This document contains no calculations or measurements, only machine-learned estimates of what each named method would give. Some random noise has been added.

Evaluating the pair stabilization energy (energy saved by combining two neutral defects into a neutral complex) for the B-on-Ti substitution and the Sb_Sr substitutional defect on neighbouring sites in SrTiO3 (I4/mcm) with ML-estimated HSE06 gives about 3.0 eV.
Evaluating the relaxed work of separation (impurity left on the energetically preferred surface) for the TiN(001)/HfSi(111) (FeB structure) interface with a sheet density of 9.3e14 O atoms per cm² (remark: this method has passed no lab check, and failed one on pairs that react) with ML-estimated r2SCAN+rVV10 gives 1.11 J/m².
At the ML-estimated r2SCAN level, the best-site segregation energy for an extra Zn atom between lattice sites at the interface of Si(111) with an overlayer of Fe3Si (remark: an idealized interface) is -2.87 eV.
Note on Rh2Sb on Si(110) with the Nb interstitial at the interface (remark: an idealized interface): bulk-to-interface transfer energy (dopant energy at the best interface site minus that in the semiconductor) with ML-estimated r2SCAN is -2.4 eV.
Modelling Se on a host lattice site at the plane of contact between HfB2 and Si(001) (remark: an idealized interface) with ML-estimated r2SCAN, one finds that the interfacial segregation energy is about -3.03 eV.
Our ML-estimated HSE06 estimate of the pair binding strength (energy by which the neutral pair lies below its separate neutral constituents) for the 1NN complex of an interstitial O atom with substitutional N on the O site in ZrO2 is 1.7 eV.
Question: For interstitial Ni added to a monovacancy with four Bi substituted in its first shell in silicon, what is the trapping energy (energy released when the neutral cluster binds one more neutral interstitial) in ML-estimated HSE06? Answer: about 0.52 eV.
Going by ML-estimated r2SCAN, the interfacial dopant segregation energy for substitutional Sn on the Si site in the interfacial region of MgGa2 (relaxed from COD 1523559)/Si(111) (remark: an idealized interface) should be -0.8 eV.
If you need the relaxed separation energy per unit area for Cr(110) on La2O3(0001) (A-type sesquioxide structure) with Cr at 11.2 atoms per nm² where the two meet (remark: this method failed a lab check: a work of adhesion's change between two substrates), ML-estimated r2SCAN+rVV10 gives 2.2 J/m2.
Evaluating the segregation energy (final minus initial energy as the dopant leaves the semiconductor interior for the best interface site) for an extra Mo atom between lattice sites at the junction of V5Si3 and SiGe(110) (remark: an idealized interface) with ML-estimated r2SCAN gives -3.07 eV.
